This thesis concerns HfFeBr6, which has an ML-estimated C_33 of 17.0 GPa.